the interface between Re3Be and a-Al2O3 was studied in ML-r2SCAN meta-GGA (remark: a learned potential made the glass), where its unrelaxed work of separation equals 2.41 J/m². Within ML-r2SCAN+rVV10, orthorhombic YGa2As3 (No. 26) is found to have a formation energy of -0.74 eV per atom. Within ML-r2SCAN meta-GGA, monoclinic Er2Zr3Sc4 (No. 14) is found to have a shear modulus of 31.6 GPa. amorphous GaBO3 on GaN was studied in ML-r2SCAN with hybrid band edges (remark: a learned potential made the glass; this method failed a lab check), where its electron barrier equals 2.04 eV. Within an ML model of a dielectric-dependent hybrid+SOC, the Ca0.5Sr0.5ZrO3/SrSnO3 heterojunction, pseudomorphic on AgTa0.75Nb0.25O3(001) (remark: this method failed a lab check) is found to have an electron barrier from the first layer into the second of -1.70 eV. Zr3CSbN (I222) was studied in ML-r2SCAN meta-GGA, where its plasma frequency equals 3.03 eV. Tl on Ge's site in LaGeBi3O7 (P4/mbm) was studied in an ML model of the study of a defect (r2SCAN+rVV10, against HSE06's band edges, with one trapped carrier's self-interaction removed) (remark: further charges may be stable), where its defect's formation energy in mid-gap, under the growth that favours it equals 1.41 eV. Within ML-r2SCAN+rVV10, melt-quenched amorphous Sn49Sc33Si18 (remark: a learned potential made the glass) is found to have a density of 5.28 g/cm³.